Approximate values from a learned model for real and hypothetical materials

| Crystal | Method | Remark | Hole barrier from the first layer into the second [eV] |
|---|---|---|---|
| In$_{x}$Ga$_{1-x}$As (x = 0.6875)/In$_{0.375}$Al$_{0.625}$As$_{0.4375}$Sb$_{0.5625}$ heterostructure on a (001) InP substrate | ML-HSE06+SOC | this method failed a lab check | -0.3 |
| In$_{x}$Ga$_{1-x}$As (x = 0.25)/Si$_{1-x}$Ge$_{x}$ (x = 0.59375) heterostructure on a (001) Si substrate | ML-HSE06+SOC | this method failed a lab check | 0.0 |
| AlSb/In$_{0.75}$Ga$_{0.25}$As$_{0.875}$P$_{0.125}$ heterostructure on a (001) InP substrate | ML-HSE06+SOC | this method failed a lab check | 0.5 |
| In$_{0.625}$Al$_{0.1875}$Ga$_{0.1875}$As/Si$_{1-x}$Ge$_{x}$ (x = 0.6875) heterostructure on a (001) In$_{0.1875}$Ga$_{0.8125}$As substrate | ML-HSE06+SOC | this method failed a lab check | -0.3 |
| GaAs$_{1-x}$P$_{x}$ (x = 0.625)/In$_{0.875}$Ga$_{0.125}$As$_{0.1875}$P$_{0.8125}$ heterostructure on a (001) InP substrate | ML-HSE06+SOC | this method failed a lab check | 0.4 |
| In0.9375Ga0.0625P/In0.625Ga0.375Sb on InP(001) | ML-HSE06+SOC | this method failed a lab check | -1.4 |
| Zn$_{0.4375}$Mg$_{0.5625}$S$_{0.6875}$Te$_{0.3125}$/Al$_{0.875}$Ga$_{0.125}$As$_{0.25}$P$_{0.75}$ heterostructure on a (110) GaAs substrate | ML-HSE06+SOC | this method failed a lab check | -0.2 |
| In0.5Ga0.5As0.1875P0.8125/Al0.0625Ga0.9375As0.75P0.25 on GaAs(001) | ML-HSE06+SOC | this method failed a lab check | -0.2 |
| In$_{x}$Ga$_{1-x}$As (x = 0.6875)/In$_{0.5}$Al$_{0.5}$As$_{0.9375}$Sb$_{0.0625}$ heterostructure on a (110) Hg$_{0.4375}$Mg$_{0.5625}$Se substrate | ML-HSE06+SOC | this method failed a lab check | 0.1 |
| Al$_{0.9375}$Ga$_{0.0625}$As$_{0.3125}$P$_{0.6875}$/AlP heterostructure on a (110) GaSb substrate | ML-HSE06+SOC | this method failed a lab check | 0.1 |
| In0.375Ga0.625As0.875Sb0.125/GaAs0.8125Sb0.1875 on AlAs(001) | ML-HSE06+SOC | this method failed a lab check | 0.1 |
| InP/InAs$_{1-x}$P$_{x}$ (x = 0.4375) heterostructure on a (110) ZnSe$_{0.3125}$Te$_{0.6875}$ substrate | ML-HSE06+SOC | this method failed a lab check | -0.3 |
| In$_{0.1875}$Al$_{0.0625}$Ga$_{0.75}$Sb/In$_{x}$Ga$_{1-x}$Sb (x = 0.4375) heterostructure on a (001) GaSb substrate | ML-HSE06+SOC | this method failed a lab check | -0.1 |
| AlSb/Zn$_{0.1875}$Cd$_{0.8125}$Se$_{0.375}$Te$_{0.625}$ heterostructure on a (001) ZnTe substrate | ML-HSE06+SOC | this method failed a lab check | 0.5 |
| In$_{x}$Ga$_{1-x}$As (x = 0.5)/In$_{0.1875}$Al$_{0.8125}$As$_{0.875}$Sb$_{0.125}$ heterostructure on a (001) In$_{0.4375}$Al$_{0.5625}$As substrate | ML-HSE06+SOC | this method failed a lab check | 0.3 |
| Si/Si0.15625Ge0.84375 on Si0.25Ge0.75(001) | ML-HSE06+SOC | this method failed a lab check | -0.5 |